* Pm-3m MgAu(111) on F-43m CuBr(110): ML-r2SCAN+rVV10 with HSE06 band edges (remark: this method failed a lab check) electron injection barrier 1.08 eV
* Ac3CoO6 (P1): ML-r2SCAN, averaged at 300 K, over all directions average hole effective mass 10.3 mₑ
* amorphous germanium-tellurium-sulfur (9 at.% Ge, 42 at.% Te and 49 at.% S): ML-r2SCAN with HSE06's shift (remark: a learned potential made the glass; this method failed a lab check) predicted optical gap E$_{opt}$ from Tauc extrapolation 0.86 eV
* BaMgSi (P4/nmm), neutral Ba vacancy, Ba-rich limit: ML-DFT (r2SCAN) E$_{form}$ 2.40 eV
* Cs$_2$NaTaO$_4$ (R$\bar{3}$): ML-PBE0 static dielectric constant κ 7.6
* Ca$_3$La$_4$O$_9$ (R3): ML-DFT (r2SCAN) high-frequency dielectric constant ε$_∞$ (r2SCAN) 3.89
* Zr$_3$W on an Al$_2$O$_3$ substrate: ML-DFT (r2SCAN) (remark: a learned potential made the glass; this method failed a lab check) effective work function 3.66 eV
* Tm$_3$In$_5$O$_{12}$ (Ia$\bar{3}$d): ML-HSE06+D3 (remark: without LO-TO splitting) maximum zone-center phonon frequency (no LO-TO splitting) 719 1/cm
* ScZr$_4$TaGe$_4$ (P4/m), (210) face: ML-DFT (r2SCAN) WF 3.84 eV
* amorphous Hf$_{19.9}$Al$_{12.9}$Sr$_{4.1}$O$_{63.2}$: ML-DFT (r2SCAN) (remark: a learned potential made the glass) static dielectric constant 14.6
* Zn$_3$Al$_2$Te$_6$ (C2/m): ML-hybrid DFT (HSE06) predicted electronic band gap 1.93 eV
* amorphous Al$_{30.4}$Zr$_{10.1}$O$_{46.3}$N$_{13.1}$: ML-r2SCAN+rVV10 (remark: a learned potential made the glass) mass per unit volume 3.86 g/cc
* Fm$\bar{3}$m PtSn$_2$(110)/Fm$\bar{3}$m NaI(100) interface: ML-r2SCAN+rVV10 with HSE06 band edges (remark: this method failed a lab check) electron injection barrier 2.45 eV
* Co$_2$ScIn (Fm$\bar{3}$m), Sc–In exchange defect, charge: 0: ML-DFT (r2SCAN) energy cost of swapping two nearby atoms 1.17 eV
* Mg$_4$GeS$_6$ (Cc): ML-DFT (r2SCAN) isotopically pure average lattice thermal conductivity at room temperature (r2SCAN, BTE) 1.55 W m-1 K-1
* P6$_3$/mmc Pt$_2$B(10$\bar{1}$0)/I$\bar{4}$ BAsO$_4$(100) interface: ML-r2SCAN+rVV10 with HSE06 band edges (remark: this method failed a lab check) electron injection barrier 1.40 eV